Approximate values from a learned model for real and hypothetical materials (not calculations).

We ran ML-r2SCAN meta-GGA on ZrRu on ZnS(001) and found that its specific interfacial energy is 0.3 J m-2.
We ran ML-r2SCAN meta-GGA on a Ti<sub>3</sub>SiC<sub>2</sub> contact to O-terminated diamond(111) and found that its specific interfacial energy is -6.8 J m-2.
We ran ML-r2SCAN meta-GGA on Rh2Ge on CdZnTe2(110) and found that its specific interfacial energy is 0.9 J m-2.
When a TiCu<sub>2</sub>Al contact to CdS(10-10) is calculated with ML-r2SCAN meta-GGA, the specific interfacial energy is 0.3 J m-2.
We ran ML-r2SCAN meta-GGA on a Ta<sub>2</sub>C contact to BP(110) and found that its specific interfacial energy is 1.7 J m-2.
When a Rh<sub>2</sub>Sn contact to GaN(0001) is calculated with ML-r2SCAN meta-GGA, the specific interfacial energy is 1.5 J m-2.
When a NiB contact to BP(001) is calculated with ML-r2SCAN meta-GGA, the specific interfacial energy is 1.2 J m-2.
We ran ML-r2SCAN meta-GGA on a TiRu contact to Si(111), with Be segregation and found that its specific interfacial energy is 0.8 J m-2.
When HfH2 on InAs(001) is calculated with ML-r2SCAN meta-GGA, the specific interfacial energy is 0.6 J m-2.
We ran ML-r2SCAN meta-GGA on a LaC<sub>2</sub> contact to Si(100) and found that its specific interfacial energy is 0.2 J m-2.
When a Sr<sub>5</sub>Si<sub>3</sub> contact to GaAs(100) is calculated with ML-r2SCAN meta-GGA, the specific interfacial energy is -0.9 J m-2.
We ran ML-r2SCAN meta-GGA on a ScGe contact to AlN(000-1) and found that its specific interfacial energy is 1.8 J m-2.
We ran ML-r2SCAN meta-GGA on a Sr contact to O-terminated diamond(100) and found that its specific interfacial energy is -4.7 J m-2.
When a NiAl contact to 6H-SiC(000-1) is calculated with ML-r2SCAN meta-GGA, the specific interfacial energy is 2.1 J m-2.
When a ZrOs contact to Ga<sub>2</sub>AsP(001) is calculated with ML-r2SCAN meta-GGA, the specific interfacial energy is 0.6 J m-2.
When a Ni<sub>4</sub>B<sub>3</sub> contact to 6H-SiC(000-1) is calculated with ML-r2SCAN meta-GGA, the specific interfacial energy is 1.7 J m-2.
We ran ML-r2SCAN meta-GGA on a CoGa<sub>3</sub> contact to Si(110) and found that its specific interfacial energy is 0.8 J m-2.
We ran ML-r2SCAN meta-GGA on a CuAl contact to β-Ga<sub>2</sub>O<sub>3</sub>(-201) and found that its specific interfacial energy is -2.7 J m-2.
We ran ML-r2SCAN meta-GGA on a Ni<sub>3</sub>B contact to InAlAs<sub>2</sub>(001) and found that its specific interfacial energy is 1.1 J m-2.
We ran ML-r2SCAN meta-GGA on a Zn contact to AlAs(110) and found that its specific interfacial energy is 0.8 J m-2.
When a Zr<sub>2</sub>Rh contact to ZnTe(001) is calculated with ML-r2SCAN meta-GGA, the specific interfacial energy is 0.1 J m-2.
When a Ti<sub>2</sub>AlN contact to AlGaSb<sub>2</sub>(001) is calculated with ML-r2SCAN meta-GGA, the specific interfacial energy is 0.4 J m-2.
When Ir2Si on BeTe(001) is calculated with ML-r2SCAN meta-GGA, the specific interfacial energy is 1.2 J m-2.
We ran ML-r2SCAN meta-GGA on a Ti<sub>5</sub>Si<sub>3</sub> contact to AlGaN<sub>2</sub>(0001) and found that its specific interfacial energy is 0.3 J m-2.
We ran ML-r2SCAN meta-GGA on Ta5B6 on GaSb(001) and found that its specific interfacial energy is 1.7 J m-2.
We ran ML-r2SCAN meta-GGA on a TaC contact to ZnSe(110) and found that its specific interfacial energy is 1.0 J m-2.
When Rh2Si on CdSe(10-10) is calculated with ML-r2SCAN meta-GGA, the specific interfacial energy is 1.2 J m-2.
We ran ML-r2SCAN meta-GGA on a VPd<sub>3</sub> contact to α-Ga<sub>2</sub>O<sub>3</sub>(11-20) and found that its specific interfacial energy is 0.6 J m-2.
When a Pd<sub>3</sub>Sn contact to c-BN(001) is calculated with ML-r2SCAN meta-GGA, the specific interfacial energy is 4.9 J m-2.
When LaH2 on Cd2SeTe(001) is calculated with ML-r2SCAN meta-GGA, the specific interfacial energy is -1.6 J m-2.
We ran ML-r2SCAN meta-GGA on a Sc<sub>5</sub>Sn<sub>3</sub> contact to InGaAs<sub>2</sub>(001) and found that its specific interfacial energy is -0.8 J m-2.
We ran ML-r2SCAN meta-GGA on a W<sub>2</sub>B contact to AlGaN<sub>2</sub>(10-10) and found that its specific interfacial energy is 2.6 J m-2.